Formula; Symmetry; Theory; Estimated band gap [eV]
intermetallic Li3BaSr2Bi3; P6_3/mcm; ML-DFT-HSE06; 0.97
titanium selenide (Ti20Se19); P1; ML-DFT-HSE06; 0.07
Na15Zn4Al7Sn4O30; P1; ML-DFT-HSE06; 3.89
Rb2TcCl5F; I4mm; ML-DFT-HSE06; 3.29
C9H5NO3; Pbcn; ML-DFT-HSE06; 3.04
uranium zirconium sulfide (UZrS4); C2/m; ML-DFT-HSE06; 1.71
intermetallic RuNiZn; I4mm; ML-DFT-HSE06; 0.00
lead palladium oxide (Pb2Pd3O9); Cmcm; ML-DFT-HSE06; 0.07